Learned estimates of DFT results (not first-principles results)

When ZrTi2Sb3 (P-3m1) is calculated with ML-r2SCAN, the Debye characteristic temperature is 334 K.
When AsNO (R3̄m, #166) is calculated with ML-r2SCAN+rVV10, the Debye characteristic temperature is 332 K.
We ran ML-r2SCAN on MnBa₂Se₃F₂ (Pnma, #62) and found that its Debye characteristic temperature is 205 K.
We ran ML-r2SCAN on palladium silicide (Pd₄Si) (Cmmm, #65) and found that its Debye characteristic temperature is 312 K.
When intermetallic In₂LaPt₉ (R3̄m, #166) is calculated with ML-r2SCAN, the Debye characteristic temperature is 236 K.
We ran ML-r2SCAN on Mn3V4CrS12 (P4222) and found that its Debye characteristic temperature is 409 K.
When NaAlO3 (P-62m) is calculated with ML-r2SCAN, the Debye characteristic temperature is 646 K.
When AgYBaSe₂O (Cmcm, #63) is calculated with ML-r2SCAN+rVV10, the Debye characteristic temperature is 279 K.
When yttrium indium selenide (Y₆InSe₅) (C2/m, #12) is calculated with ML-r2SCAN, the Debye characteristic temperature is 309 K.
We ran ML-r2SCAN+rVV10 on lanthanum cadmium silicide (La₄Cd₃Si₈) (I4̄2m, #121) and found that its Debye characteristic temperature is 326 K.
We ran ML-r2SCAN on cesium barium hydride (Cs₂BaH₄) (I4/mmm, #139) and found that its Debye characteristic temperature is 173 K.
We ran ML-r2SCAN on intermetallic Ca₂AgCrSn₂ (P6̄m2, #187) and found that its Debye characteristic temperature is 269 K.
When La2Os3OGe4 (P-4m2) is calculated with ML-r2SCAN, the Debye characteristic temperature is 293 K.
We ran ML-r2SCAN on RaCaCd2O4 (I4/mcm) and found that its Debye characteristic temperature is 312 K.
When rubidium thulium copper oxide (Rb₃Tm₂Cu₄O₁₃) (Pn3̄, #201) is calculated with ML-r2SCAN+rVV10, the Debye characteristic temperature is 401 K.
When Ba₃Sc₂Ni₃Ge₂Mo₂ (P4/mmm, #123) is calculated with ML-r2SCAN, the Debye characteristic temperature is 236 K.
We ran ML-r2SCAN on GaK₅RbCsAs₂ (C2/m, #12) and found that its Debye characteristic temperature is 124 K.
We ran ML-r2SCAN on Sr16HfZn6Sn4 (P4/nmm) and found that its Debye characteristic temperature is 205 K.
We ran ML-r2SCAN on Ti₂Y₃SiGe₈ (R3m, #160) and found that its Debye characteristic temperature is 382 K.
We ran ML-r2SCAN on AmOAt (P4/nmm, #129) and found that its Debye characteristic temperature is 161 K.
When Y2PdPt3Ge4 (P-4m2) is calculated with ML-r2SCAN, the Debye characteristic temperature is 210 K.
We ran ML-r2SCAN on intermetallic Ag₄InBi (F4̄3m, #216) and found that its Debye characteristic temperature is 166 K.
When La₆GeAs₂Te₃ (C2/m, #12) is calculated with ML-r2SCAN+rVV10, the Debye characteristic temperature is 252 K.
We ran ML-r2SCAN on MgRu2FeIr2Al2 (P-4m2) and found that its Debye characteristic temperature is 456 K.
When scandium calcium silicide (Sc₄Ca₇Si₆) (Im3̄m, #229) is calculated with ML-r2SCAN, the Debye characteristic temperature is 439 K.
We ran ML-r2SCAN on Rb2CuNb2O4(PO4)2 (P21/c) and found that its Debye characteristic temperature is 387 K.
We ran ML-r2SCAN on Sr2Pr3Zn2 (C2/m) and found that its Debye characteristic temperature is 169 K.
We ran ML-r2SCAN on Co3Bi5P5Rh2 (C2/c) and found that its Debye characteristic temperature is 304 K.
We ran ML-r2SCAN+rVV10 on cadmium platinum sulfide (CdPt₄S₅) (I4̄m2, #119) and found that its Debye characteristic temperature is 217 K.
When barium lanthanum indium silicide (Ba₂LaIn₂Si₂) (Immm, #71) is calculated with ML-r2SCAN, the Debye characteristic temperature is 230 K.
When yttrium lanthanum indium selenide (YLa₂In₃Se₆) (C2/m, #12) is calculated with ML-r2SCAN+rVV10, the Debye characteristic temperature is 206 K.
We ran ML-r2SCAN on strontium cobalt iridium germanide (SrCoIrGe₂) (I4̄m2, #119) and found that its Debye characteristic temperature is 325 K.